Rough figures, taken from calculations and perturbed at random

[approximate HSE06] wurtzite zinc(II) oxide, defect pair of a Cu atom occupying a Zn lattice site and a H interstitial defect: binding energy for neutral pair from neutral constituents (positive means attraction) = 0.84 eV
[approximate HSE06] carbon (C) in Fd-3m, no. 227, defect pair of substitutional Sn and a native C interstitial (remark: Sn_C–C_i(0) may not be converged): binding energy for neutral pair from neutral constituents (positive means attraction) = 2.47 eV
[approximate HSE06] m-hafnia, defect pair of a La atom occupying a Hf lattice site and a Sn atom occupying a Hf lattice site: binding energy for neutral pair from neutral constituents (positive means attraction) = -0.06 eV
[approximate HSE06] beta-gallium(III) oxide, defect pair of a F atom occupying an O lattice site and a vacant O site: binding energy for neutral pair from neutral constituents (positive means attraction) = -0.21 eV